Surrogate-model predictions

Within ML-estimated r²SCAN+rVV10, Fm-3m ScSb(100) on P4/mbm Mo3B2(201) is found to have a separation work of 2.2 J m-2. P-3m1 HfTe2(0001) on P-3m1 Er2O2Se(0001) was studied in ML-estimated r²SCAN+rVV10 (remark: this method failed a lab check: work of separation), where its separation work equals 0.4 J m-2. a film of SrH2(001) (Pnma) on YOF(0001) (R-3m) was studied in ML-estimated r²SCAN+rVV10, where its separation work equals 0.7 J m-2. Within ML-estimated r²SCAN+rVV10, a film of AgAlSe2(110) (I-42d) on Si3Ge(210) (P-4m2) [diamond structure (310)] is found to have a separation work of 1.4 J m-2. Within ML-estimated r²SCAN+rVV10, a film of Li2PdO2(001) (Immm) on LiC(101) (Immm) is found to have a separation work of 0.9 J m-2. Within ML-estimated r²SCAN+rVV10, a film of Al(100) (Fm-3m) on RbLuO2(0001) (R-3m) (remark: this method failed a lab check: work of separation) is found to have a separation work of 0.4 J m-2. a film of Ti2InN(0001) (P63/mmc) on WN(0001) (P-6m2) was studied in ML-estimated r²SCAN+rVV10, where its separation work equals 6.5 J m-2. a film of LaGa2(0001) (P6/mmm) on CaMg2Bi2(0001) (P-3m1) was studied in ML-estimated r²SCAN+rVV10 (remark: this method failed a lab check: work of separation), where its separation work equals 1.4 J m-2. Within ML-estimated r²SCAN+rVV10, a film of Pt3Si(110) (C2/m) on AgScSe2(10-12) (P-3m1) (remark: this method failed a lab check: work of separation) is found to have a separation work of 1.4 J m-2. a film of GeSb2Te4(0001) (R-3m) on KAuO2(001) (Pmmm) was studied in ML-estimated r²SCAN+rVV10, where its separation work equals 0.2 J m-2. Pnma SnSe(100) on P-3m1 HfS2(0001) was studied in ML-estimated r²SCAN+rVV10, where its separation work equals 0.3 J m-2. a film of Pd(110) (Fm-3m) on Ga2Se3(010) (Cc) was studied in ML-estimated r²SCAN+rVV10 (remark: this method failed a lab check: work of separation), where its separation work equals 2.1 J m-2.